Estimated by a model fitted to DFT

{"formula": "Cu (111)/NaF (001) (rock salt type) interface", "xc": "ML-r²SCAN+rVV10", "remark": "this method failed a lab check: a work of adhesion's change between two substrates", "work of separation [J/m²]": 0.4}
{"formula": "Pm-3m TbHg(111) on P4/mmm CoPt(100)", "xc": "ML-r²SCAN+rVV10", "work of separation [J/m²]": 4}
{"formula": "tetragonal TiAl3 (112) with a fcc Pt (100) overlayer", "xc": "ML-r²SCAN+rVV10", "work of separation [J/m²]": 5.3}
{"formula": "P4/mmm MnAl(001) on C2/c Y2MoO6(100)", "xc": "ML-r²SCAN+rVV10", "remark": "this method failed a lab check: work of separation", "work of separation [J/m²]": 2.1}
{"formula": "Fm-3m Co2MnGe(100) on R-3m NaTmS2(10-14)", "xc": "ML-r²SCAN+rVV10", "remark": "this method failed a lab check: work of separation", "work of separation [J/m²]": 1.9}
{"formula": "cubic MgPd (110) with a tetragonal TiAl3 (001) overlayer", "xc": "ML-r²SCAN+rVV10", "work of separation [J/m²]": 2.8}
{"formula": "tetragonal Ti5Se4 (100) with a bcc Nb (100) overlayer", "xc": "ML-r²SCAN+rVV10", "work of separation [J/m²]": 2.3}
{"formula": "Re (0001)/Nb-terminated Nb2AlC (0001) (211 MAX type) interface", "xc": "ML-r²SCAN+rVV10", "remark": "this method has passed no lab check, and failed one on pairs that react", "work of separation [J/m²]": 5.5}
{"formula": "bcc Li (111) with a TiSi2 (001) (Fddd) overlayer", "xc": "ML-r²SCAN+rVV10", "work of separation [J/m²]": 1.9}
{"formula": "I4/mmm NbPd3(001) on Fd-3m MgCu2(110)", "xc": "ML-r²SCAN+rVV10", "work of separation [J/m²]": 3.5}
{"formula": "cubic Ge (111) with a cubic LaPb3 (111) overlayer", "xc": "ML-r²SCAN+rVV10", "remark": "this method failed a lab check: work of separation", "work of separation [J/m²]": 1.6}
{"formula": "tetragonal CuAl2 (110) with a NaCl-type ThSe (100) overlayer", "xc": "ML-r²SCAN+rVV10", "work of separation [J/m²]": 1.8}